Q: What does ML-r2SCAN give for Co6InGa5 in Pmm2?
A: The bulk modulus is 147 GPa.

Q: What does ML-r2SCAN give for Y3ZrS6 in P-4?
A: The bulk modulus is 82 GPa.

Task: estimate the ML-r²SCAN+rVV10 result for BeCa2Ge3 in Fddd.
Answer: bulk modulus 61 GPa

Q: What does ML-r2SCAN give for Ca2Rh4In3Sn in P-4m2?
A: The bulk modulus is 97 GPa.

Q: What does ML-r2SCAN give for VCr2AsP2O12 in P-1?
A: The bulk modulus is 150 GPa.

Task: estimate the ML-r2SCAN result for Sr9Pt7 in R-3m.
Answer: bulk modulus 46 GPa

Task: estimate the ML-r²SCAN+rVV10 result for MgV2Ru21O48 in C2.
Answer: bulk modulus 212 GPa

Task: estimate the ML-r²SCAN+U result for NaSr2Ni2F9 in P21.
Answer: bulk modulus 72 GPa

Q: What does ML-r2SCAN give for MgPdTeO6 in P63/mcm?
A: The bulk modulus is 129 GPa.

Q: What does ML-r2SCAN give for La2Pt4GaSn3 in P-4m2?
A: The bulk modulus is 120 GPa.

Task: estimate the ML-r²SCAN+U result for Ti3PbO8 in P21/c.
Answer: bulk modulus 182 GPa

Q: What does ML-r2SCAN give for BaGa2Sn2 in P21/m?
A: The bulk modulus is 46 GPa.